Machine-learning estimates, not calculations

| formula | theory | remark | work of separation [J/m²] |
|---|---|---|---|
| P42/mnm V8N(110) on Amm2 BaTiO3(010) | estimated r²SCAN+rVV10 | this method failed a lab check: work of separation | 2.4 |
| cubic PbTiO$_3$ (110)/RbIO$_3$ (11$\bar{2}$0) | estimated r²SCAN+rVV10 | - | 0.9 |
| CuAu$_3$ (100)/CaAg (001) | estimated r²SCAN+rVV10 | - | 2.6 |
| IrO$_2$ (110)/Bi$_2$OS$_2$ (001) | estimated r²SCAN+rVV10 | this method failed a lab check: work of separation | 1.2 |